formula  symmetry  system  method  remark  result
Sr4ON2  Cmc2_1, #36  -  ML-HSE06 hybrid DFT  -  predicted band gap 1.53 eV
Cd2Si5O12  R3c  -  ML-r²SCAN+U+rVV10  -  bulk modulus 82 GPa
AsSb(001) surface  P2_1/m, #11  -  ML-RPBE  -  work function 4.18 eV
Ta4CoSn6Mo2Rh  P-1  (011) surface  ML-r2SCAN meta-GGA  -  work function 4.43 eV
CaSc2Te4  I-42d, #122  absolute temperature 300 K  ML-r²SCAN+rVV10  -  isotopically pure lattice thermal conductivity 0.83 W/(m K)
amorphous Sb45As19Se24Te12  -  -  ML-r²SCAN+rVV10  a learned potential made the glass  formation energy 0.00 eV/atom
BaAl2P2  P2_1/c, #14  -  ML-r2SCAN meta-GGA  -  electron effective mass 0.72 m_e
CrTi2V2O8  P1, #1  -  ML-r²SCAN+U  without LO-TO splitting  highest zone-center phonon 709 cm-1
Ba3Sc6In10O28  P6_3/m, #176  interstitial indium (In_i)  ML-HSE06 hybrid DFT  further charges may be stable  transition level above valence band (+1/0) 3.26 eV
YOF (0001) with a Ni (111) overlayer  -  -  ML-r²SCAN+rVV10 with HSE06 band edges  -  electron barrier 3.14 eV
ScMg3As3  P6_3/mmc, #194  -  ML-HSEsol  -  electronic permittivity 9.8
CuRhF6  P63mc  -  ML-PBEsol+U  without LO-TO splitting  highest zone-center phonon 575 cm-1
Sc2Cu2Ga3(130) surface  Cmcm, #63  -  ML-r2SCAN meta-GGA  -  adsorption energy of OH by r2SCAN -1.97 eV
C7H16AgB11N4  P-1, #2  -  ML-r²SCAN+rVV10  -  electron effective mass 6.7 m_e
ordered Ga0.5Al0.5F3(011) surface  C2, #5  from the bulk band edges  ML-HSE06 hybrid DFT  -  ionization potential 12.06 eV
LiCd2AlTe4(100) surface  I-4, #82  -  ML-r2SCAN meta-GGA  -  surface energy 0.45 J/m2
(U,Y)Ox-inserted amorphous SiO2/HfO2 (inserted cations: 50% U, 50% Y)  -  -  ML-r2SCAN meta-GGA  a learned potential made the glass; this method failed a lab check; the HfO2 is largely crystalline  threshold shift -0.212 V
CaGeO3 (calcium metagermanate)  R3m, #160  interstitial sulfur (S_i)  an ML model of the study of a defect (r²SCAN, against HSE06's band edges)  further charges may be stable  defect's formation energy in mid-gap, under the growth that favours it 5.59 eV
Na2RbLuH6  R-3m, #166  -  ML-r2SCAN meta-GGA  -  formation energy -0.37 eV/atom
ScTaB4  Pbam, #55  -  ML-r2SCAN meta-GGA  -  plasma frequency 3.09 eV
C49-type TiSi2 (010) with a Mo (110) overlayer  -  -  ML-r²SCAN+rVV10  this method failed a lab check  work of separation 4.33 J/m²
ZnAs2 (zinc diarsenide)  P2_1/c, #14  tellurium dopant on an arsenic site (TeAs)  ML-HSE06 hybrid DFT  further charges may be stable  transition level above valence band (+1/0) 0.62 eV
K4HgF6  R-3c, #167  chlorine dopant on a fluorine site (ClF), optimal growth conditions for forming the defect  ML-r²SCAN with HSE06 band edges  further charges may be stable  formation energy with Fermi level in mid gap 1.12 eV
HfGa2(10-13) surface  P6_3/mmc, #194  -  ML-r2SCAN meta-GGA  -  surface energy 1.41 J/m2